# Learned estimates of DFT results for real and hypothetical materials

With ML-r2SCAN meta-GGA, we obtain for the W(Sb) alloy at 450 K a ΔG$_{seg}$ (bulk → GB) of -1.84 eV.
Calculations on Ru-doped hcp-Co at 500 K with ML-r2SCAN meta-GGA yield a ΔG$_{seg}$ (bulk → GB) of -0.20 eV.
Calculations on the Cu(Sc) alloy at 500 K with ML-r2SCAN meta-GGA yield a ΔG$_{seg}$ (bulk → GB) of -0.84 eV.
With ML-r2SCAN meta-GGA, we obtain for K-doped hcp-Co at 600 K a ΔG$_{seg}$ (bulk → GB) of -1.75 eV.
With ML-r2SCAN meta-GGA, we obtain for the Cu(Tc) alloy at 850 K a ΔG$_{seg}$ (bulk → GB) of -0.29 eV.
Calculations on the Mo(Ba) alloy at 600 K with ML-r2SCAN meta-GGA yield a ΔG$_{seg}$ (bulk → GB) of -2.54 eV.
Calculations on the Pt(Nb) alloy at 600 K with ML-r2SCAN meta-GGA yield a ΔG$_{seg}$ (bulk → GB) of -0.07 eV.
With ML-r2SCAN meta-GGA, we obtain for the Ni(La) alloy at 750 K a ΔG$_{seg}$ (bulk → GB) of -2.19 eV.
Calculations on B in Ta at 650 K with ML-r2SCAN meta-GGA yield a ΔG$_{seg}$ (bulk → GB) of -2.61 eV.
With ML-r2SCAN meta-GGA, we obtain for the Pt(Rh) alloy at 600 K a ΔG$_{seg}$ (bulk → GB) of 0.07 eV.
With ML-r2SCAN meta-GGA, we obtain for the Ti(Cu) alloy at 400 K a ΔG$_{seg}$ (bulk → GB) of -0.39 eV.
With ML-r2SCAN meta-GGA, we obtain for Cr in Ag at 600 K a ΔG$_{seg}$ (bulk → GB) of -0.04 eV.
With ML-r2SCAN meta-GGA, we obtain for the Ag(In) alloy at 600 K a ΔG$_{seg}$ (bulk → GB) of -0.12 eV.
Calculations on the Ru(S) alloy at 800 K with ML-r2SCAN meta-GGA yield a ΔG$_{seg}$ (bulk → GB) of -1.63 eV.
With ML-r2SCAN meta-GGA, we obtain for the Ag(Zn) alloy at 500 K a ΔG$_{seg}$ (bulk → GB) of -0.14 eV.
Calculations on Ti in Ni at 800 K with ML-r2SCAN meta-GGA yield a ΔG$_{seg}$ (bulk → GB) of -0.38 eV.
Calculations on the W(Ba) alloy at 850 K with ML-r2SCAN meta-GGA yield a ΔG$_{seg}$ (bulk → GB) of -3.05 eV.
With ML-r2SCAN meta-GGA, we obtain for W in Pt at 900 K a ΔG$_{seg}$ (bulk → GB) of -0.02 eV.
Calculations on the Ta(Y) alloy at 650 K with ML-r2SCAN meta-GGA yield a ΔG$_{seg}$ (bulk → GB) of -0.95 eV.
Calculations on the Ru(Ta) alloy at 800 K with ML-r2SCAN meta-GGA yield a ΔG$_{seg}$ (bulk → GB) of -0.25 eV.
With ML-r2SCAN meta-GGA, we obtain for the Co(As) alloy at 750 K a ΔG$_{seg}$ (bulk → GB) of -0.56 eV.
Calculations on the W(Cl) alloy at 550 K with ML-r2SCAN meta-GGA yield a ΔG$_{seg}$ (bulk → GB) of -2.81 eV.
Calculations on the Co(B) alloy at 900 K with ML-r2SCAN meta-GGA yield a ΔG$_{seg}$ (bulk → GB) of -1.42 eV.
Calculations on the Cu(Y) alloy at 650 K with ML-r2SCAN meta-GGA yield a ΔG$_{seg}$ (bulk → GB) of -1.43 eV.